Surrogate-model predictions

With ML-r²SCAN+rVV10, we obtain for Pm-3m HfRu(110) covered by Fm-3m ScSb(100) an interface separation energy of 2.41 J m-2.
Calculations on I4mm BaSrTi$_{2}$O$_{6}$(110) [perovskite (100)] covered by P6$_{3}$/mcm Zr$_{5}$Al$_{3}$C(10-10) with ML-r²SCAN+rVV10 (remark: this method failed a lab check: work of separation) yield an interface separation energy of 2.29 J m-2.
Calculations on F-43m DyNiSb(100) on F-43m AlSb(100) with ML-r²SCAN+rVV10 yield an interface separation energy of 2.27 J m-2.
With ML-r²SCAN+rVV10, we obtain for P6/mmm SrPd5(10-10) on P42/mnm GeO2(101) (remark: this method failed a lab check: work of separation) an interface separation energy of 1.99 J m-2.
With ML-r²SCAN+rVV10, we obtain for I4/mmm TiH$_{2}$(101) covered by Fm-3m ScAs(100) an interface separation energy of 1.36 J m-2.
With ML-r²SCAN+rVV10, we obtain for Fm-3m Co(111) on Fm-3m TaC(100) an interface separation energy of 3.11 J m-2.
With ML-r²SCAN+rVV10, we obtain for Fm-3m Cs$_{2}$ZrCl$_{6}$(100) covered by C2/c YNbO$_{4}$(010) an interface separation energy of 0.24 J m-2.
With ML-r²SCAN+rVV10, we obtain for R-3m RbDyO$_{2}$(10-14) covered by I4$_{1}$/a CaZnF$_{4}$(112) an interface separation energy of 0.9 J m-2.
Calculations on Fm-3m HoN(100) covered by P4/nmm TmOI(001) with ML-r²SCAN+rVV10 yield an interface separation energy of 0.39 J m-2.
Calculations on Ca-terminated CaZrO$_{3}$(010) with an Y(0001) overlayer with ML-r²SCAN+rVV10 (remark: this method failed a lab check: a work of adhesion's change between two substrates) yield a work of interfacial separation per unit area of 1.65 J m-2.
Calculations on I4/mmm In(001) on Pa-3 PdSb2(100) with ML-r²SCAN+rVV10 yield an interface separation energy of 1.18 J m-2.
Calculations on P2$_{1}$/c Sr$_{2}$B$_{2}$O$_{5}$(100) covered by Cmc2$_{1}$ Si$_{2}$N$_{2}$O(110) with ML-r²SCAN+rVV10 yield an interface separation energy of 1.53 J m-2.
With ML-r²SCAN+rVV10, we obtain for Fm-3m Au(110) on I-42d CuGaS2(101) (remark: this method failed a lab check: work of separation) an interface separation energy of 1.21 J m-2.
Calculations on Pm-3m YMg(110) covered by P4$_{2}$/mnm IrO$_{2}$(110) with ML-r²SCAN+rVV10 yield an interface separation energy of 5.35 J m-2.
Calculations on I4/mmm In(110) on P212121 Ag2GeO3(010) with ML-r²SCAN+rVV10 (remark: this method failed a lab check: work of separation) yield an interface separation energy of 1.77 J m-2.
With ML-r²SCAN+rVV10, we obtain for P4$_{2}$/mnm TiO$_{2}$(101) covered by P-6m2 MoC(10-10) (remark: this method failed a lab check: work of separation) an interface separation energy of 1.6 J m-2.